Estimates for ideal, clean interfaces

P63/mmc Zr3Al3C5(0001) on a Fm-3m Co(111) substrate | surrogate r2SCAN+rVV10 | work of separation (WoS): 3.4 J m-2
Cmcm InI(001) on a P-3m1 HfS2(0001) substrate | surrogate r2SCAN+rVV10 | work of separation (WoS): 0.3 J m-2
P42/mnm IrO2(100) on a Cmcm Sr2Ta2O7(010) substrate | surrogate r2SCAN+rVV10 (remark: this method failed a lab check: work of separation) | work of separation (WoS): 0.9 J m-2
Fd-3m Ge(100) on a R-3c NaNO3(11-20) substrate | surrogate r2SCAN+rVV10 | work of separation (WoS): 0.6 J m-2
P6/mmm SrPd5(11-21) on a P2/c ScNbO4(010) substrate | surrogate r2SCAN+rVV10 (remark: this method failed a lab check: work of separation) | work of separation (WoS): 1.2 J m-2
Pm-3m YZn(111) on a P42/nmc HfO2(100) substrate | surrogate r2SCAN+rVV10 (remark: this method failed a lab check: work of separation) | work of separation (WoS): 1.6 J m-2
Fm-3m LiI(111) on a R-3 NiTiO3(0001) substrate | surrogate r2SCAN+rVV10 | work of separation (WoS): 1.1 J m-2
R-3m Ba3V2O8(0001) on a Cmc21 Ge2ON2(100) substrate | surrogate r2SCAN+rVV10 | work of separation (WoS): 0.7 J m-2